Approximate values from a learned model for materials that may not exist (not simulated directly).

When LiCdAlTe3 in C2221 is calculated with ML-hybrid DFT (HSE06), the predicted band-gap energy is 2.69 eV.
We ran ML-hybrid DFT (HSE06) on lithium scandium hafnium selenide (LiScHfSe$_4$) in No. 91 and found that its predicted band-gap energy is 1.79 eV.
We ran ML-hybrid DFT (HSE06) on bismuth indium sulfide (BiInS$_3$) in No. 58 and found that its predicted band-gap energy is 2.17 eV.
When C13H11N3O3 in Pc is calculated with ML-hybrid DFT (HSE06), the predicted band-gap energy is 2.86 eV.
We ran ML-DD-RSH-CAM on NaSb$_3$O$_4$Cl$_2$ in No. 71 and found that its predicted band-gap energy is 3.56 eV.
We ran ML-GW (G0W0 from r²SCAN) on Au$_2$O(SO$_3$)$_2$ in No. 32 and found that its predicted band-gap energy is 3.52 eV.
We ran ML-hybrid DFT (HSE06) on calcium mercury chloride (Ca$_2$HgCl$_6$) in No. 12 and found that its predicted band-gap energy is 3.96 eV.
When Ba$_2$AcSbO$_6$ in No. 225 is calculated with ML-hybrid DFT (HSE06), the predicted band-gap energy is 5.37 eV.
When AsB$_3$O$_6$ in No. 72 is calculated with ML-hybrid DFT (HSE06), the predicted band-gap energy is 5.98 eV.
When strontium lead telluride (Sr$_3$PbTe$_4$) in No. 47 is calculated with ML-hybrid DFT (HSE06), the predicted band-gap energy is 2.26 eV.
When Li$_4$PaIrTe$_2$O$_{12}$ in No. 1 is calculated with ML-hybrid DFT (HSE06), the predicted band-gap energy is 2.29 eV.
When Ca3HfV12O32 in C2/m is calculated with ML-hybrid DFT (HSE06), the predicted band-gap energy is 2.13 eV.
We ran ML-hybrid DFT (HSE06) on lithium calcium cerium oxide (Li$_6$CaCeO$_6$) in No. 2 and found that its predicted band-gap energy is 4.40 eV.
We ran ML-hybrid DFT (HSE06) on Ti$_3$Al$_4$B$_2$O$_{15}$ in No. 2 and found that its predicted band-gap energy is 4.37 eV.
We ran ML-hybrid DFT (HSE06) on NaSr$_2$NpTl$_2$Te$_4$Se$_2$ in No. 1 and found that its predicted band-gap energy is 0.34 eV.
We ran ML-hybrid DFT (HSE06) on AgAl$_3$As$_2$Se$_2$ in No. 115 and found that its predicted band-gap energy is 2.09 eV.
We ran ML-hybrid DFT (HSE06) on AgTcH$_2$Br$_8$ in No. 2 and found that its predicted band-gap energy is 0.58 eV.
When La$_3$ZrC$_2$N$_2$ in No. 164 is calculated with ML-hybrid DFT (HSE06), the predicted band-gap energy is 0.00 eV.
We ran ML-hybrid DFT (HSE06) on K$_2$LaAs$_3$O$_{10}$ in No. 141 and found that its predicted band-gap energy is 5.27 eV.
We ran ML-hybrid DFT (HSE06) on calcium bismuth bromide (Ca$_4$BiBr$_5$) in No. 65 and found that its predicted band-gap energy is 2.23 eV.
When C$_{12}$H$_{12}$Ag$_2$N$_8$Zn in No. 114 is calculated with ML-hybrid DFT (HSE06), the predicted band-gap energy is 4.99 eV.
When intermetallic Ba$_8$Bi$_5$Sn in No. 38 is calculated with ML-hybrid DFT (HSE06), the predicted band-gap energy is 0.04 eV.
We ran ML-hybrid DFT (HSE06) on barium yttrium nitride (Ba$_2$Y$_5$N$_6$) in No. 12 and found that its predicted band-gap energy is 0.00 eV.
When Sr2AgIrO6 in P1 is calculated with ML-hybrid DFT (HSE06), the predicted band-gap energy is 0.98 eV.